Estimated by a model fitted to DFT

PtAl(110) deposited on BAs(110)
functional: estimated r2SCAN+rVV10
remark: this method failed a lab check: work of separation
W_sep: 2.44 J/m2

Cmcm ScSi(111) on Fm-3m CdF2(111)
functional: estimated r2SCAN+rVV10
remark: this method failed a lab check: work of separation
W_sep: 1.51 J/m2